Estimates for ideal, clean interfaces

ML-r²SCAN+rVV10 gives the UO$_{3}$(110) (Pm$\bar{3}$m)/YAlO$_{3}$(100) (Pnma) interface a work of separation of 1.4 J/m².
ML-r²SCAN+rVV10 gives the TaO$_{2}$(110) (P4$_{2}$/mnm)/Sb$_{2}$Te$_{3}$(0001) (R$\bar{3}$m) interface (remark: this method failed a lab check: work of separation) a work of separation of 0.6 J/m².
ML-r²SCAN+rVV10 predicts that the Pt(111)/zabuyelite-structured Li$_{2}$CO$_{3}$(001) interface (remark: this method failed a lab check: a work of adhesion's change between two substrates) has a work of separation of 0.6 J/m².
ML-r²SCAN+rVV10 predicts that Cmmm Ta5B6(010) on P4/mcc TaTe4(100) has a work of separation of 2.3 J/m².
ML-r²SCAN+rVV10 predicts that the CoGa$_{3}$(111) (P4$_{2}$/mnm)/GaSb(111)B (F$\bar{4}$3m) interface (remark: this method failed a lab check: work of separation) has a work of separation of 1.5 J/m².
ML-r²SCAN+rVV10 predicts that the RhTe(10$\bar{1}$0) (P6$_{3}$/mmc)/Ti$_{5}$Al$_{2}$C$_{3}$(0001) (R$\bar{3}$m) interface has a work of separation of 3.4 J/m².
ML-r²SCAN+rVV10 predicts that the Re(0001)/TiAl-ended antiperovskite-structured Ti$_{3}$AlC(001) interface (remark: this method has passed no lab check, and failed one on pairs that react) has a work of separation of 4 J/m².
ML-r²SCAN+rVV10 predicts that CuZn(110) on KMgF3(110) (cubic perovskite structure) (remark: this method failed a lab check: a work of adhesion's change between two substrates) has a work of separation of 0.4 J/m².